Approximate values from a learned model for real and hypothetical materials (not first-principles results):

Within ML-r²SCAN+rVV10, Pd(001) bonded to FeSi-type CoSi(001) (remark: this method failed a lab check) is found to have a work of interfacial separation per unit area of 4.10 J/m².